Machine-learning estimates, not calculations

Bromine hopping between interstitial positions in bulk 2H-tungsten diselenide [#194] (charge state -1) was studied in ML-HSE06, where its migration barrier equals 1.24 eV.